## interface of indium arsenide with In0.625Ga0.375As, pseudomorphic on InP(110)
ML-HSE06 + SOC results
remark: this method failed a lab check
conduction band offset ΔEc (positive if lower in the first layer): 0.05 eV